Approximate values from a learned model for real and hypothetical materials (not calculations)

| Formula | Space group | Case | Method | Remark | Result |
|---|---|---|---|---|---|
| crystalline Mo3AlN4/a-HfO2 | - | - | ML-DFT-r2SCAN | a learned potential made the glass; this method failed a lab check | effective work function 3.79 eV |
| (10-1)-oriented Rb4B9Se9 surface | P-1 | - | ML-r2SCAN+rVV10 | - | surface energy 0.21 J/m² |
| crystalline Ti3NiC4/a-HfO2 | - | - | ML-DFT-r2SCAN | a learned potential made the glass; this method failed a lab check | effective work function 4.61 eV |
| BaSc8 | I4/mmm | - | ML-DFT-r2SCAN | - | estimated band gap 0.00 eV |
| RbCaPO4 | I-4 | - | ML-DFT-HSE06 | - | estimated band gap 6.40 eV |
| TlBr (110)/GeAsSe (001) interface | - | - | ML-r2SCAN+rVV10 with HSE06 band edges | - | valence offset (film less substrate) 0.27 eV |
| Ag3NSeO3 | R3c | carbon replacing nitrogen | ML-r2SCAN with HSE06 band edges | further charges may be stable | transition level above valence band (+1/0) 0.56 eV |
| C12H8ClFO5S | P-1 | - | ML-DFT-HSE06 | - | estimated band gap 4.07 eV |